## Ag1 Al1 Hg2 S4 in I-42m, Nd_Hg
ML-r2SCAN with HSE06 band edges results
remark: further charges may be stable; 4f levels left out
trap level Et − Ev (+/0): 1.54 eV

## Fe2 O9 Ti3 in C2/c, Va_O
ML-HSE06 results
remark: further charges may be stable
trap level Et − Ev (+/0): 3.20 eV